Estimates for ideal, clean interfaces

{"formula": "film of LaRh(010) (Cmcm) on Ba2SnO4(001) (I4/mmm)", "xc": "ML-estimated r²SCAN+rVV10", "remark": "this method failed a lab check: work of separation", "work of separation [J/m²]": 1.55}
{"formula": "Ce(111) on a rock salt-structured CaO(110) substrate", "xc": "ML-estimated r²SCAN+rVV10", "remark": "this method failed a lab check: a work of adhesion's change between two substrates", "work of separation [J/m²]": 1.8}
{"formula": "film of Ba3V2O8(0001) (R-3m) on Na2Se(111) (Fm-3m)", "xc": "ML-estimated r²SCAN+rVV10", "work of separation [J/m²]": 0.58}
{"formula": "film of Pb(111) (Fm-3m) on YSF(0001) (P63/mmc)", "xc": "ML-estimated r²SCAN+rVV10", "remark": "this method failed a lab check: work of separation", "work of separation [J/m²]": 0.38}
{"formula": "film of ZnGa2Se4(100) (I-4) on Ba3GeO(010) (Pnma)", "xc": "ML-estimated r²SCAN+rVV10", "work of separation [J/m²]": 0.85}
{"formula": "film of Ti3AlC(111) (Pm-3m) on Ba5Nb4O15(0001) (P-3m1)", "xc": "ML-estimated r²SCAN+rVV10", "remark": "this method failed a lab check: work of separation", "work of separation [J/m²]": 2.07}
{"formula": "film of Ni3P(100) (I-4) on ZrSi(010) (Cmcm)", "xc": "ML-estimated r²SCAN+rVV10", "work of separation [J/m²]": 3.27}
{"formula": "film of SrS2(112) (I4/mcm) on ThCl4(101) (I41/amd)", "xc": "ML-estimated r²SCAN+rVV10", "work of separation [J/m²]": 0.71}
{"formula": "film of NbN(100) (Fm-3m) on Cu2CdGeTe4(001) (I-42m)", "xc": "ML-estimated r²SCAN+rVV10", "remark": "this method failed a lab check: work of separation", "work of separation [J/m²]": 1.13}
{"formula": "film of ZrRu(100) (Pm-3m) on PtSe2(0001) (P-3m1)", "xc": "ML-estimated r²SCAN+rVV10", "work of separation [J/m²]": 2.67}
{"formula": "Imma BaAg2(011) on I-42m Ag2BaGeS4(110)", "xc": "ML-estimated r²SCAN+rVV10", "remark": "this method failed a lab check: work of separation", "work of separation [J/m²]": 1.3}
{"formula": "P42/mnm RuO2(110) on I4/mmm Ba2HfS4(001)", "xc": "ML-estimated r²SCAN+rVV10", "remark": "this method failed a lab check: work of separation", "work of separation [J/m²]": 1}
{"formula": "R-3c Al2O3(0001) on R-3m KSmS2(0001)", "xc": "ML-estimated r²SCAN+rVV10", "work of separation [J/m²]": 0.74}
{"formula": "film of LaAlO3(10-14) (R-3c) on AlSb(110) (F-43m)", "xc": "ML-estimated r²SCAN+rVV10", "work of separation [J/m²]": 1.34}
{"formula": "film of Y4C5(010) (Pbam) on BaF2(111) (Fm-3m)", "xc": "ML-estimated r²SCAN+rVV10", "remark": "this method failed a lab check: work of separation", "work of separation [J/m²]": 1.05}
{"formula": "film of Rb2PtS2(011) (Immm) on InGaN2(100) (Pmc21) [wurtzite (11-20)]", "xc": "ML-estimated r²SCAN+rVV10", "work of separation [J/m²]": 0.62}
{"formula": "Fm-3m Ir(110) on P63/mcm Hf5Si3(0001)", "xc": "ML-estimated r²SCAN+rVV10", "work of separation [J/m²]": 6.54}
{"formula": "film of ScPt3(110) (Pm-3m) on SrTiO3(100) (Pm-3m)", "xc": "ML-estimated r²SCAN+rVV10", "remark": "this method failed a lab check: work of separation", "work of separation [J/m²]": 1.96}
{"formula": "film of Sr(0001) (P63/mmc) on PtGe(011) (Pnma)", "xc": "ML-estimated r²SCAN+rVV10", "work of separation [J/m²]": 2.21}
{"formula": "film of ZrS(001) (P4/nmm) on Cu3Ge(001) (Pmmn)", "xc": "ML-estimated r²SCAN+rVV10", "work of separation [J/m²]": 1.17}
{"formula": "film of Zr(10-11) (P63/mmc) on Ca2AsI(0001) (R-3m)", "xc": "ML-estimated r²SCAN+rVV10", "remark": "this method failed a lab check: work of separation", "work of separation [J/m²]": 0.75}
{"formula": "P63/mmc CuS(0001) on I-42d CuGaSe2(101)", "xc": "ML-estimated r²SCAN+rVV10", "remark": "this method failed a lab check: work of separation", "work of separation [J/m²]": 0.6}
{"formula": "Fm-3m ZrO2(111) on Cmc21 K2S3(110)", "xc": "ML-estimated r²SCAN+rVV10", "work of separation [J/m²]": 0.46}
{"formula": "film of SmRh(110) (Pm-3m) on ZnO(10-10) (P63mc)", "xc": "ML-estimated r²SCAN+rVV10", "remark": "this method failed a lab check: work of separation", "work of separation [J/m²]": 2.14}